Machine-learning estimates, not calculations

Task: estimate the ML-HSE06 result for a carbon atom at an interstitial site paired with an extra, interstitial chlorine atom in 4H-SiC (remark: shallow levels aren't counted).
Answer: energy of the +2/+1 transition above the valence band top 0.4 eV

Q: What does surrogate HSE06 give for a complex of a potassium atom occupying a calcium site and tungsten on the calcium site in CaF2 (space group Fm-3m)?
A: The complex binding energy for total charge +2 is 0.35 eV.

Q: What does estimated r2SCAN give for interstitial As, q = +1 in Ga2O3 (space group C2/m) (β-phase)?
A: The diffusion barrier is 0.6 eV.

Q: What does ML-estimated HSE06 give for Si on Hf's site next to interstitial Li in monoclinic HfO2 (space group P21/c)?
A: The binding energy (positive if they attract) (Si_Hf(-2) + Li_i(+1) → Si_Hf–Li_i(-1)) is 1.45 eV.

Q: What does ML-HSE06 give for a Cl_i interstitial paired with a H interstitial in zinc-blende InP (remark: shallow levels aren't counted)?
A: The ε(+2/0) measured down from the conduction band edge is 0.95 eV.

Task: estimate the ML-HSE06 result for Ca substituting for Zr next to Sc at a Zr site in HfZrO4 (space group Pc) (an ordered alloy).
Answer: defect-pair binding energy for Ca_Zr(-2) + Sc_Zr(-1) → Ca_Zr–Sc_Zr(-3) -0.28 eV

Q: What does ML-HSE06 give for Re on Ga's site next to W on Ga's site in α-GaN (remark: shallow levels aren't counted)?
A: The +1/0 level relative to the VBM is 2.6 eV.

Task: estimate the ML-HSE06 result for Na at a Cd site next to interstitial Co in zinc-blende CdTe (remark: shallow levels aren't counted).
Answer: location of ε(+1/0) above the valence band edge 0.53 eV

Task: estimate the ML-HSE06 result for a complex of Be in place of one Ge atom and substitutional Si on the Ge sublattice in rutile GeO2 (space group P42/mnm).
Answer: binding energy (positive if they attract) (Be_Ge(+1) + Si_Ge(0) → Be_Ge–Si_Ge(+1)) 0.38 eV

Task: estimate the ML-predicted HSE06 result for the Cu_i-H_i pair in zinc-blende ZnS.
Answer: complex binding energy, Cu_i(+1) + H_i(+1) → Cu_i–H_i(+2) -0.19 eV

Task: estimate the estimated HSE06 result for the Fe interstitial and the C-on-Zn substitution side by side in wurtzite ZnO.
Answer: binding energy in the neutral charge state 1.98 eV

Q: What does ML-predicted HSE06 give for one Cu atom in an interstitial position paired with Sb at a site normally held by Al at nearest-neighbour distance in rhombohedral perovskite LaAlO3?
A: The energy lowering upon pairing, Sb_Al(+2) + Cu_i(+2) → Sb_Al–Cu_i(+4) is -0.66 eV.

Q: What does estimated HSE06 give for the Al_Si-V_Si complex in α-quartz SiO2 (space group P3221)?
A: The defect-pair binding energy for Al_Si(0) + v_Si(0) → Al_Si–v_Si(0) is 1.82 eV.

Task: estimate the ML-HSE06 result for a complex of Zn at a Si site and an extra, interstitial Cl atom in c-Si (remark: shallow levels aren't counted).
Answer: transition level above valence band (0/-1) 0.48 eV

Task: estimate the surrogate HSE06 result for Zr on Zn's site next to interstitial Li in ZnTe (space group F-43m).
Answer: binding energy (positive if they attract) (Zr_Zn(+2) + Li_i(+1) → Zr_Zn–Li_i(+3)) -0.61 eV

Q: What does ML-predicted HSE06 give for Ga substituting for Ge next to a Mn atom at an interstitial site in diamond-cubic Ge (space group Fd-3m) (remark: shallow levels aren't counted)?
A: The transition level for +1/0 relative to the VBM is 0.55 eV.

Task: estimate the ML-predicted HSE06 hybrid DFT result for a defect pair of vanadium at an interstitial site and a Sn substitutional on Zr in monoclinic zirconium oxide (space group P2_1/c) (remark: shallow levels aren't counted).
Answer: ε(2-/3-) − Ev 5.15 eV

Q: What does estimated HSE06 give for a complex of Ta substituting for In and interstitial O in bixbyite In2O3 (space group Ia-3)?
A: The stabilization energy of the pair in Ta_In(+2) + O_i(-2) → Ta_In–O_i(0) is 2.27 eV.

Q: What does ML-predicted r2SCAN give for Hf_i carrying total charge +4 in C (diamond-cubic)?
A: The hopping barrier for long-range diffusion is 2.93 eV.

Task: estimate the estimated HSE06 result for a nearest-neighbor pair of strontium at an aluminum site and lanthanum in place of one aluminum atom in α-Al2O3.
Answer: binding energy of the -1 complex 0.27 eV

Task: estimate the estimated HSE06 result for the Y_Si substitutional defect as a nearest neighbour of a single Ge atom replacing Si in orthorhombic Si2N2O.
Answer: binding energy evaluated at mid-gap 0.07 eV

Q: What does surrogate HSE06 give for the nearest-neighbour configuration of substitutional B on the Hf site and a single As atom replacing O in HfSiO4 (space group I41/amd)?
A: The binding energy (positive if they attract) (As_O(-1) + B_Hf(-1) → As_O–B_Hf(-2)) is 1.38 eV.

Q: What does surrogate r2SCAN give for Ti-site Ga with an adjacent Ti vacancy in TiC (rock-salt)?
A: The migration barrier is 5.13 eV.

Task: estimate the ML-estimated HSE06 result for B on Ga's site next to interstitial Ni in zinc-blende GaSb.
Answer: binding energy (positive if they attract) (Fermi level at mid-gap) 0.11 eV